Machine-learning estimates, not calculations

HfSe$_3$(001) [P2$_1$/m] on top of NaTmS$_2$(10-14) [R-3m] was studied in ML-r2SCAN+rVV10, where its work of separation equals 0.39 J/m².
P42/mnm TaO2(100) on P21/c MoO2(10-1) was studied in ML-r2SCAN+rVV10, where its work of separation equals 3.98 J/m².
a film of Co(0001) on VSi-terminated V$_3$Si(001) was studied in ML-r2SCAN+rVV10 (remark: this method has passed no lab check, and failed one on pairs that react), where its work of separation equals 4.69 J/m².
Zr$_2$Ni(101) [I4/mcm] on top of BaBiO$_3$(111) [C2/m] was studied in ML-r2SCAN+rVV10 (remark: this method failed a lab check: work of separation), where its work of separation equals 4.19 J/m².
Within ML-r2SCAN+rVV10, SrHg(111) [Pm-3m] on top of YPt$_2$(111) [Fd-3m] is found to have a work of separation of 2.48 J/m².
I4/mmm Cs2HgO2(001) on Pa-3 PtAs2(100) was studied in ML-r2SCAN+rVV10, where its work of separation equals 0.38 J/m².
Within ML-r2SCAN+rVV10, VB$_2$(10-11) [P6/mmm] on top of Ti$_2$GaN(0001) [P6$_3$/mmc] is found to have a work of separation of 4.96 J/m².
Pt(110) [Fm-3m] on top of Cu$_{15}$Si$_4$(110) [I-43d] was studied in ML-r2SCAN+rVV10, where its work of separation equals 4.39 J/m².
CdSe(11-20) [P6$_3$mc] on top of BaNiF$_6$(10-10) [R-3m] was studied in ML-r2SCAN+rVV10, where its work of separation equals 0.5 J/m².
TiAl$_3$(112) [I4/mmm] on top of Ac(100) [Fm-3m] was studied in ML-r2SCAN+rVV10, where its work of separation equals 1.95 J/m².
Within ML-r2SCAN+rVV10, Co(10-10) [P6$_3$/mmc] on top of Ti$_4$O$_5$(100) [I4/m] is found to have a work of separation of 3.51 J/m².
a film of Ti(0001) on Bi$_2$O$_3$(010) was studied in ML-r2SCAN+rVV10 (remark: this method failed a lab check: a work of adhesion's change between two substrates), where its work of separation equals 3.57 J/m².